ML-DD-RSH-CAM predicts that an interstitial H atom in AuKO5Y2 (Pmmm) (remark: further charges may be stable) has an acceptor ionization energy (0/-1) of 3.8 eV.